Provenance: each value below was estimated by a machine-learned model emulating the named method, and none was calculated or measured. Some random noise has been added.

Going by ML-predicted HSE06, the binding energy for neutral defects (energy cost of separating the pair) for Br on O's site next to interstitial B in anatase TiO2 (I41/amd) should be -0.5 eV.
Entry for a defect pair of an yttrium substitutional on gallium and an interstitial zirconium atom (Y_Ga–Zr_i) in zinc-blende GaP (F-43m): ML-predicted HSE06 binding energy (energy released on pairing) for neutral pair from neutral constituents = about 1.07 eV.
System: the O(i)–N(O) pair in hafnon (hafnium silicate); functional: ML-predicted HSE06; E_b (positive means attraction) for neutral defects: 1.55 eV.
If ML-predicted HSE06 is used for a defect pair of Zr-site La and interstitial Sc in ZrSiO4 (I41/amd), the resulting pairing energy for neutral defects (positive means attraction) is 5.9 eV.
Modelling nickel at an interstitial site next to selenium replacing antimony in GaSb-I with ML-predicted HSE06, one finds that the association energy for neutral defects (energy released on pairing) is 0.54 eV.
According to ML-predicted HSE06, the E_bind for neutral pair from neutral constituents (energy released on pairing) for a Na interstitial defect adjacent to Sb at the Zn position in zinc oxide (ZnO) equals 0.69 eV.
The predicted E_bind for neutral pair from neutral constituents (energy released on pairing) for Cu on La's site next to interstitial H in hexagonal La2O3 (P-3m1), using ML-predicted HSE06, is about 4.3 eV.
If you need the complex binding energy (neutral defects, positive = bound) for the P-Fe pair (P_{O}–Fe_{i}) in cassiterite (SnO2), ML-predicted HSE06 gives 2.2 eV.
